Calculated results with some random noise added

A vacancy left by a missing Al atom and C substituting for Al side by side in sapphire (Al2O3) was studied in approximate HSE06, where its position of the +2/+1 level above the VBM equals 0.87 eV.